Values estimated by a neural network for known or invented materials (not calculations)

Task: estimate the ML-DFT-HSE06 result for the (001) surface plane of monoclinic niobia (Nb<sub>2</sub>O<sub>5</sub>) (C2, no. 5) (from the bulk band edges).
Answer: IP 9.5 eV

Task: estimate the ML-DFT-r2SCAN result for trigonal YGaWO<sub>6</sub> (P-31c, no. 163).
Answer: hole mass 4 mₑ

Task: estimate the ML-DFT-r2SCAN result for amorphous 85.2P<sub>2</sub>O<sub>5</sub>·14.8SiO<sub>2</sub> (remark: a learned potential made the glass).
Answer: DC dielectric constant 5.1

Task: estimate the ML-r²SCAN+rVV10 result for the TiC (001)–Rh (001) interface (remark: this method failed a lab check).
Answer: interfacial work of separation 4.0 J m-2

Task: estimate the ML-r²SCAN+rVV10 result for the monoclinic Ag<sub>2</sub>CaI<sub>4</sub> (001) surface (C2/m, no. 12).
Answer: surface energy per unit area 0.1 J m-2

Q: What does ML-r²SCAN+U give for Zn9Fe5Mo2O18 (Pmn21) (remark: without LO-TO splitting)?
A: The highest-frequency Γ mode without LO–TO splitting is 686 cm-1.

Task: estimate the ML-DFT-r2SCAN result for rhombohedral NiU<sub>5</sub>N<sub>4</sub> (R3m, no. 160).
Answer: formation energy from the elements -1.2 eV/atom

Q: What does ML-DFT-r2SCAN give for the YB<sub>12</sub>/Si (110) metal-semiconductor junction?
A: The interface energy per unit area is 1.4 J m-2.

Task: estimate the ML model of the study of adsorption in HSE06+D4 (starting from r²SCAN's structures) result for the (001) surface of CaIrAl5 (P4/mmm).
Answer: chlorine adsorption energy E<sub>ads</sub> at the HSE06-D4 level -2.4 eV

Q: What does ML-r²SCAN+rVV10 give for tetragonal Tl<sub>2</sub>InBr<sub>5</sub> (I4mm, no. 107)?
A: The bulk modulus B<sub>0</sub> is 16 GPa.

Task: estimate the ML-r²SCAN+rVV10 result for monolayer WSe<sub>2</sub> supported on Au (110).
Answer: unrelaxed work of separation W<sub>sep</sub> 0.8 J m-2

Task: estimate the ML-r²SCAN+rVV10 result for P6/mmm YGa<sub>2</sub> (11-20) on a C2/c Nb<sub>2</sub>O<sub>5</sub> (100) substrate (remark: this method failed a lab check).
Answer: interfacial work of separation 1.6 J m-2

Task: estimate the ML-r²SCAN+rVV10 result for amorphous Zn41Sn39W20 oxide (remark: a learned potential made the glass).
Answer: elastic modulus (E) 92 GPa

Q: What does ML-DFT-r2SCAN give for the tetragonal Y<sub>4</sub>Mg<sub>3</sub>Au (111) surface (P4/mmm, no. 123)?
A: The surface energy per unit area is 1.1 J m-2.

Task: estimate the ML-r²SCAN+rVV10 result for the La<sub>2</sub>SiO<sub>5</sub> (100)–Al<sub>3</sub>Sc (111) interface (remark: this method failed a lab check).
Answer: interfacial work of separation 1.0 J m-2

Task: estimate the ML-HSE06 with spin–orbit coupling result for the interface of In<sub>0.9375</sub>Al<sub>0.0625</sub>As<sub>0.875</sub>Sb<sub>0.125</sub> with AlAsSb (Sb content 87.5%), pseudomorphic on InP(001) (remark: this method failed a lab check).
Answer: CBO (second layer − the first layer) 1.0 eV